Estimates for ideal, clean interfaces

TaN(101̄1) (P6̄2m)/KYS₂(101̄4) (R3̄m) interface; estimated r2SCAN+rVV10 (remark: this method failed a lab check: work of separation); work per unit area to separate the interface into two free surfaces: 1.03 J m-2
NdSe(100) (Fm3̄m)/TiB(001) (Pnma) interface; estimated r2SCAN+rVV10; work per unit area to separate the interface into two free surfaces: 2.21 J m-2
Cu(111) (Fm3̄m)/W(100) (Pm3̄n) interface; estimated r2SCAN+rVV10; work per unit area to separate the interface into two free surfaces: 4.38 J m-2
C2/m Pt3Si(10-1) on Pnma Sb2Se3(101); estimated r2SCAN+rVV10 (remark: this method failed a lab check: work of separation); work per unit area to separate the interface into two free surfaces: 1.11 J m-2